These calculated values have been blurred a little, so none is exact

[approximate HSE06] monoclinic HfO2, nearest-neighbour configuration of a single Si atom replacing Hf and a single S atom replacing O (remark: a level of S_O–Si_Hf may be missing): binding energy (positive if they attract) (between neutral defects) = 1.84 eV